Machine-learning estimates, not calculations

Task: estimate the ML-estimated r2SCAN+rVV10 result for a film of hexagonal NbN(10-11) on SrP(10-10) (remark: this method failed a lab check: work of separation).
Answer: work of separation per unit area 2.4 J m⁻²

Task: estimate the ML-estimated r2SCAN+rVV10 result for Cmcm Ta3N5(001) on R-3c CaCO3(10-14).
Answer: work of separation per unit area 1.3 J m⁻²

Q: What does ML-estimated r2SCAN+rVV10 give for P6/mmm YCu5(0001) on P63/mmc Er(0001)?
A: The work of separation per unit area is 3.2 J m⁻².

Task: estimate the ML-estimated r2SCAN+rVV10 result for R3m InSe(0001) on Fm-3m Na2O(110).
Answer: work of separation per unit area 0.3 J m⁻²